Predictions of a model fitted to DFT for materials that may not exist (not simulated directly):

monolayer ZrNCl on Ag(111) was studied in ML-r²SCAN+rVV10, where its unrelaxed work of separation equals 0.4 J/m².
The (10-11) surface of Mo3S4 (R-3) was studied in ML-RPBE, where its adsorption energy of H by RPBE equals 0.2 eV.
amorphous Si35Ca23Zr21Al21 oxynitride with 44% N was studied in ML-r²SCAN+rVV10 (remark: a learned potential made the glass), where its density equals 3.5 g/cm³.
The (010) facet of Zn2Ni (Cmmm, no. 65) was studied in ML-r2SCAN, where its work function equals 4.3 eV.
Within ML-r²SCAN with HSE06 band edges, Sn_In in GaInCu2S4 (I-4, no. 82) (remark: further charges may be stable) is found to have a transition level above valence band (+1/0) of 1.3 eV.
Within ML-r2SCAN, K3Al2(PO4)3 (Pna21) is found to have a shear modulus of 25 GPa.
BaCd2O3 (P-1) was studied in ML-r²SCAN+rVV10, where its bulk modulus equals 93 GPa.
Within ML-r²SCAN+rVV10, non-crystalline (In2O3)0.412(ZnO)0.473(La2O3)0.115 (remark: a learned potential made the glass) is found to have a formation energy of -2.0 eV/atom.